AlGaN2 (000-1)/NiZn interface
functional: ML-r2SCAN
areal energy density of the interface: 1.85 J/m2